Surrogate-model predictions

ML-estimated HSE06 run on anatase TiO2 (I41/amd), nearest-neighbor pair of an extra, interstitial Co atom and an Al_Ti substitution finished: complex binding energy for total charge 0 = 0.26 eV
ML-predicted HSE06 run on Si-I, Ti_Si-Zn_Si pair (remark: shallow levels aren't counted) finished: thermodynamic 0/-1 level above the valence band = 0.49 eV
ML-predicted HSE06 run on HfZrO4 (Pc), Ag on the Zr site next to an O_i interstitial, an ordered alloy finished: reaction energy gain for Ag_Zr(-3) + O_i(0) → Ag_Zr–O_i(-3) = 0.62 eV
estimated HSE06 run on β-Si3N4 (P63/m), In at a site normally held by Si immediately neighbouring a single As atom replacing N (remark: shallow levels aren't counted) finished: transition level above valence band (+3/+1) = 0.63 eV
surrogate DFT-HSE06 run on diamond (C), complex formed by a substitutional Cd dopant and a substitutional vanadium dopant finished: pair binding energy ((Cd_{C}-vanadium_{C})× from Cd_{C}′ + vanadium_{C}•, isolated defects minus complex) = 4 eV
surrogate HSE06 run on α-quartz SiO2, C-on-O substitution with the I-on-O substitution as its nearest neighbour finished: energy released by the reaction C_O(+2) + I_O(+1) → C_O–I_O(+3) = -0.15 eV
estimated HSE06 run on wurtzite AlN (P63mc), In substituting for Al paired with Si on the Al site (remark: shallow levels aren't counted) finished: ε(+1/-1) above the valence band maximum = 5.34 eV
estimated HSE06 run on wurtzite GaN, W occupying one Ga site immediately neighbouring a single Zr atom replacing Ga finished: binding energy (positive if they attract) (W_Ga(0) + Zr_Ga(+1) + e⁻ → W_Ga–Zr_Ga(0)) = 0.42 eV
surrogate HSE06 run on monoclinic HfO2, Mn on Hf's site next to N on O's site (remark: shallow levels aren't counted) finished: ε(-2/-3) − E_V = 3.43 eV
ML-r2SCAN run on WS2 (P63/mmc), interstitial Ta diffusion, bulk 2H, charge +1 finished: migration barrier = 1.38 eV
ML-HSE06 run on SiC (P63mc), +2 state of Re_Si–V_Si pair, 4H finished: hopping barrier for long-range diffusion = 5.16 eV
ML-r2SCAN run on Sc2O3 (Ia-3), Mo migration by the interstitial mechanism, bixbyite, charge +4 finished: kinetic barrier to long-range diffusion = 2.18 eV
ML-estimated HSE06 run on zinc-blende GaP, complex of the P monovacancy and one Ca atom in place of a host Ga atom at nearest-neighbour separation (remark: shallow levels aren't counted) finished: transition level above valence band (+2/0) = 0.41 eV
ML-estimated HSE06 run on cubic BN, Ag-on-B substitution in the first coordination shell of interstitial N finished: neutral-state association energy = 2.87 eV
ML-predicted HSE06 run on crystalline InGaZnO4, with Ga and Zn ordered in rows, Se substituting for O immediately neighbouring a single Ta atom replacing In (remark: shallow levels aren't counted) finished: ε(+4/+2) − E_V = 0.39 eV
ML-estimated r2SCAN run on YOF (R-3m), interstitial ruthenium diffusion, rhombohedral, charge 0 finished: migration barrier = 1.71 eV
surrogate HSE06 run on θ-Al2O3, Ga in place of one O atom next to a N_O substitution finished: energy gain upon Ga_O(0) + N_O(-1) → Ga_O–N_O(-1) = 0.81 eV
estimated r2SCAN run on WC-type TaN, Co_N with a neighbouring V_N finished: energy barrier for diffusion (excluding formation) = 4.7 eV
surrogate HSE06 run on zinc-blende ZnTe, +3 state of diffusing B interstitials finished: long-range migration barrier = 1.03 eV
surrogate HSE06 run on diamond-cubic Ge (Fd-3m), C on Ge's site next to interstitial Ge finished: binding energy in the neutral charge state = 1.18 eV
ML-estimated HSE06 run on fluorite CaF2, 1NN complex of W at a site normally held by Ca with the As_F substitutional defect (remark: shallow levels aren't counted) finished: +8/+6 thermodynamic level (from VBM) = 0.74 eV
estimated HSE06 run on ceria (CeO2), substitutional Nb on the Ce sublattice next to Si replacing a Ce atom finished: defect-pair binding energy for Nb_Ce(-1) + Si_Ce(0) → Nb_Ce–Si_Ce(-1) = 0.29 eV
ML-HSE06 run on orthorhombic Si2N2O, complex of boron in place of one silicon atom and an extra, interstitial chromium atom finished: binding energy associated with B_Si(-1) + Cr_i(+2) → B_Si–Cr_i(+1) = 2.88 eV
ML-r2SCAN run on ZnS, -2 state of the Be_Zn-V_Zn pair, zinc-blende finished: migration enthalpy = 1.57 eV
ML-HSE06 run on CuAu-type InGaAs2, 1NN complex of one La atom in place of a host In atom with an extra Fe atom between lattice sites, an ordered alloy finished: binding energy (positive if they attract) (Fermi level at the conduction band's bottom) = 0.15 eV
surrogate HSE06 run on periclase (MgO), Ti_Mg-Li_i complex finished: neutral-state association energy = 0.47 eV
ML-predicted HSE06 run on zinc-blende GaSb (F-43m), W on the Ga sublattice directly beside one Na atom in place of a host Ga atom finished: binding energy when E_F lies at the valence band's top = 0.45 eV
ML-predicted HSE06 run on β-Ga2O3 (C2/m), nearest-neighbour configuration of Be on the Ga sublattice and La occupying one Ga site finished: neutral binding energy = 0.61 eV
ML-predicted HSE06 run on bulk 2H-MoS2, barium atom occupying a molybdenum site next to niobium on the molybdenum site finished: binding energy of the complex formed via Ba_Mo(0) + Nb_Mo(-1) → Ba_Mo–Nb_Mo(-1) = 0.31 eV
surrogate r2SCAN run on NiSi (Pnma), Ge migration by the vacancy mechanism, orthorhombic, on Si's site, paired with a vacancy of Si finished: energy barrier for diffusion (excluding formation) = 1.59 eV
ML-HSE06 run on zinc-blende GaAs, nearest-neighbor pair of an extra, interstitial C atom and Sc substituting for Ga finished: complex binding energy, Sc_Ga(0) + C_i(0) → Sc_Ga–C_i(0) = 0.39 eV
surrogate HSE06 run on AlAs (F-43m), +1 state of interstitial Au, zinc-blende finished: long-range migration barrier = 0.48 eV